ML estimates (not first-principles results):

Q: What does ML-r2SCAN+U give for NaLiMn4Ga2O12 in Pm?
A: The effective mass of electrons is 2.18 m_e.

Task: estimate the ML-r2SCAN+U and HSE06 result for MgZn₄O₈ (magnesium zinc oxide) in R3̄m.
Answer: optical dielectric constant 3.89

Task: estimate the ML-RPBE result for the (112̄0) surface of ordered TcSe₀.₅S₁.₅ in P3m1.
Answer: Cl adsorption energy (RPBE) -1.09 eV

Q: What does an ML model of a dielectric-dependent hybrid + spin-orbit coupling give for β-In0.5Ga1.5O3/β-Al0.5In0.25Ga1.25O3 on β-Al1.5In0.5O3(001) (remark: this method failed a lab check)?
A: The conduction band step from the first layer to the second layer is 0.54 eV.

Q: What does ML-r2SCAN+rVV10 give for the (0001) surface of GaP (gallium phosphide) in P6₃mc (from the bulk band edges)?
A: The E_vac − E_VBM is 5.23 eV.

Q: What does ML-HSE06 + spin-orbit coupling give for the InGaAs (In content 6.25%)/Al₀.₃₇₅Ga₀.₆₂₅As₀.₇₅Sb₀.₂₅ heterojunction, (001) orientation, at the in-plane lattice constant of GaAs (remark: this method failed a lab check)?
A: The valence band step from the second layer to the first layer is -0.19 eV.

Q: What does ML-r2SCAN meta-GGA give for type-II clathrate Na₃Si₁₇?
A: The bulk modulus K is 77 GPa.

Q: What does ML-r2SCAN meta-GGA give for La₂Pd₃Al₅ intermetallic in Ibam?
A: The predicted band gap Eg is 0.00 eV.